Calculated results with some random noise added

Formula  Symmetry  Case  Theory  Remark  Result
elemental silicon  Fd3̄m  vacancy-assisted diffusion of substitutional S on Si sites, diamond-cubic, 1+ charge state, unpaired electrons: 1  approximate DFT (r2SCAN)  The lowest form's or the saddle's largest moves, in the smaller cell and then in HSE06, add up to over 0.8 Å, so HSE06's value is less sure  3D migration barrier 2.18 eV
gallium(III) phosphide  F4̄3m  vacancy-assisted diffusion of substitutional N on P sites, zinc-blende, 1+ charge state  approximate DFT (r2SCAN)  At the lowest form or the saddle a carrier is only weakly bound, and spreads over much of the supercell  3D migration barrier 2.86 eV
La2O3  P-3m1  B migration by the vacancy mechanism, hexagonal, on La's site, paired with a vacancy of La, charge -3  approximate DFT (r2SCAN)  -  migration barrier within the (0 0 1) plane 1.37 eV
scandium(III) oxide  Ia3̄  Cᵢ migration, bixbyite, 4+ charge state  approximate DFT (r2SCAN)  -  3D migration barrier 2.59 eV
BN  P63/mmc  Au migration by the interstitial mechanism, hexagonal, charge +1  approximate DFT (r2SCAN)  -  migration barrier within the (0 0 1) plane 0.29 eV
Ag  Fm-3m  Ti migration by the vacancy mechanism, fcc, on Ag's site, paired with a vacancy of Ag  approximate DFT (r2SCAN)  -  3D migration barrier 0.89 eV
lithium metatantalate  R3c  Inᵢ migration, rhombohedral, 3+ charge state  approximate hybrid DFT (HSE06)  -  migration barrier within the (0 0 1) plane 3.41 eV